ML-r²SCAN with spin–orbit coupling gives neodymium oxide fluoride (P4/nmm) a CB spin-splitting coefficient α of 0.0000 eV Å.
ML-r²SCAN with spin–orbit coupling predicts that In2SiSe5 (P21/c) has a CB spin-splitting coefficient α of 0.0000 eV Å.
ML-r²SCAN with spin–orbit coupling predicts that WSeSBr<sub>3</sub>Cl<sub>5</sub> (Pmn2<sub>1</sub>) has a CB spin-splitting coefficient α of 0.1235 eV Å.
ML-r²SCAN with spin–orbit coupling gives BO<sub>2</sub>I<sub>3</sub> (C2/c) a CB spin-splitting coefficient α of 0.0000 eV Å.
ML-r²SCAN with spin–orbit coupling gives C<sub>10</sub>H<sub>22</sub>Cl<sub>2</sub>N<sub>2</sub>O<sub>4</sub> (P-1) a CB spin-splitting coefficient α of 0.0000 eV Å.
ML-r²SCAN with spin–orbit coupling gives N22H4F8O2 (P-1) a CB spin-splitting coefficient α of 0.0000 eV Å.
ML-r²SCAN with spin–orbit coupling predicts that Hg<sub>3</sub>SnO<sub>2</sub>F<sub>6</sub> (R-3m) has a CB spin-splitting coefficient α of 0.0000 eV Å.
ML-r²SCAN with spin–orbit coupling gives Bi<sub>6</sub>TeO<sub>12</sub> (R-3) a CB spin-splitting coefficient α of 0.0000 eV Å.